Estimated by a model fitted to DFT

film of CuAu (101) [P4/mmm] on PtTe2 (0001) [P-3m1] by ML-estimated r2SCAN+rVV10 => work per unit area to separate the interface into two free surfaces 1.1 J/m2
film of Hf5Al3N (0001) [P6_3/mcm] on Fe2B (101) [I4/mcm] by ML-estimated r2SCAN+rVV10 => work per unit area to separate the interface into two free surfaces 4 J/m2
film of NbP (001) [I4_1md] on Zn (0001) [P6_3/mmc] by ML-estimated r2SCAN+rVV10 => work per unit area to separate the interface into two free surfaces 3.2 J/m2
Ru (0001) coating on MgB-terminated MgB2 (10−14) by ML-estimated r2SCAN+rVV10 (remark: this method has passed no lab check, and failed one on pairs that react) => reversible work per unit area to separate the interface into two free surfaces 3.6 J/m2
P-6m2 ZrTe(10-11) on Pmc21 AlGaN2(100) [wurtzite (11-20)] by ML-estimated r2SCAN+rVV10 (remark: this method failed a lab check: work of separation) => work per unit area to separate the interface into two free surfaces 1.9 J/m2
film of HfB2 (10-11) [P6/mmm] on MgH2 (110) [P4_2/mnm] by ML-estimated r2SCAN+rVV10 (remark: this method failed a lab check: work of separation) => work per unit area to separate the interface into two free surfaces 1.6 J/m2
film of Nb (100) [Im-3m] on Pt2Ge (10-11) [P-62m] by ML-estimated r2SCAN+rVV10 => work per unit area to separate the interface into two free surfaces 5 J/m2
AgMg (110) coating on TiAl-terminated Ti3AlN (111) by ML-estimated r2SCAN+rVV10 (remark: this method has passed no lab check, and failed one on pairs that react) => reversible work per unit area to separate the interface into two free surfaces 2.6 J/m2
Fm-3m NaH(100) on F-43m InSb(100) by ML-estimated r2SCAN+rVV10 => work per unit area to separate the interface into two free surfaces 0.4 J/m2
film of TiSb2 (101) [I4/mcm] on CdCl2 (0001) [R-3m] by ML-estimated r2SCAN+rVV10 (remark: this method failed a lab check: work of separation) => work per unit area to separate the interface into two free surfaces 0.3 J/m2
film of TiAl (101) [P4/mmm] on Rh (111) [Fm-3m] by ML-estimated r2SCAN+rVV10 => work per unit area to separate the interface into two free surfaces 5.4 J/m2
film of As (0001) [R-3m] on V3Ge (111) [Pm-3n] by ML-estimated r2SCAN+rVV10 => work per unit area to separate the interface into two free surfaces 3.2 J/m2
film of MnPd (001) [P4/mmm] on ScRh3 (100) [Pm-3m] by ML-estimated r2SCAN+rVV10 => work per unit area to separate the interface into two free surfaces 5.3 J/m2
film of Bi4Se3 (0001) [R-3m] on FeRh (110) [Pm-3m] by ML-estimated r2SCAN+rVV10 => work per unit area to separate the interface into two free surfaces 1.8 J/m2
film of CoAl2O4 (100) [Fd-3m] on BaH2 (100) [Pnma] by ML-estimated r2SCAN+rVV10 => work per unit area to separate the interface into two free surfaces 2.1 J/m2
film of W (100) [Pm-3n] on GeAsSe (001) [Pnna] by ML-estimated r2SCAN+rVV10 (remark: this method failed a lab check: work of separation) => work per unit area to separate the interface into two free surfaces 2.6 J/m2
film of VRh3 (110) [Pm-3m] on LaNi2 (110) [Fd-3m] by ML-estimated r2SCAN+rVV10 => work per unit area to separate the interface into two free surfaces 4.4 J/m2
film of SrSb2O6 (11-20) [P-31m] on PbF2 (111) [Fm-3m] by ML-estimated r2SCAN+rVV10 => work per unit area to separate the interface into two free surfaces 1.2 J/m2
Fm-3m Pb(111) on R-3m RbTmS2(0001) by ML-estimated r2SCAN+rVV10 (remark: this method failed a lab check: work of separation) => work per unit area to separate the interface into two free surfaces 0.2 J/m2
film of LiPd (10-11) [P-6m2] on PrPt2 (110) [Fd-3m] by ML-estimated r2SCAN+rVV10 => work per unit area to separate the interface into two free surfaces 2.6 J/m2
film of HfSiS (001) [P4/nmm] on Ge (100) [Fd-3m] by ML-estimated r2SCAN+rVV10 (remark: this method failed a lab check: work of separation) => work per unit area to separate the interface into two free surfaces 0.8 J/m2
film of ZrSi2 (001) [Cmcm] on La (111) [Fm-3m] by ML-estimated r2SCAN+rVV10 => work per unit area to separate the interface into two free surfaces 2.6 J/m2
P63/mmc Dy(10-10) on Cmcm ZrSi2(021) by ML-estimated r2SCAN+rVV10 => work per unit area to separate the interface into two free surfaces 2.9 J/m2
P63/mmc PtSn(10-11) on I4/mmm Th2N2Te(103) by ML-estimated r2SCAN+rVV10 (remark: this method failed a lab check: work of separation) => work per unit area to separate the interface into two free surfaces 1.5 J/m2
film of GaP (110) [F-43m] on K2Pt (110) [Fm-3m] by ML-estimated r2SCAN+rVV10 => work per unit area to separate the interface into two free surfaces 1 J/m2
film of MoTe2 (0001) [P6_3/mmc] on BiPO4 (10-10) [P3_121] by ML-estimated r2SCAN+rVV10 => work per unit area to separate the interface into two free surfaces 0.1 J/m2
film of Th (111) [Fm-3m] on ScB12 (111) [Fm-3m] by ML-estimated r2SCAN+rVV10 => work per unit area to separate the interface into two free surfaces 4.6 J/m2
film of Co2MnGe (100) [Fm-3m] on BaS3 (100) [P-42_1m] by ML-estimated r2SCAN+rVV10 (remark: this method failed a lab check: work of separation) => work per unit area to separate the interface into two free surfaces 2.5 J/m2
film of Sr2Sn (100) [Pnma] on Ba4Sb2O (001) [I4/mmm] by ML-estimated r2SCAN+rVV10 => work per unit area to separate the interface into two free surfaces 1 J/m2
I4/mcm W2B(001) on Fm-3m Cu(110) by ML-estimated r2SCAN+rVV10 => work per unit area to separate the interface into two free surfaces 4.2 J/m2
Pbam Ru5Si3(100) on P4/nmm LaSF(001) by ML-estimated r2SCAN+rVV10 (remark: this method failed a lab check: work of separation) => work per unit area to separate the interface into two free surfaces 1.8 J/m2
Ni (001) coating on TaC (110) by ML-estimated r2SCAN+rVV10 (remark: this method has passed no lab check, and failed one on pairs that react) => reversible work per unit area to separate the interface into two free surfaces 4.8 J/m2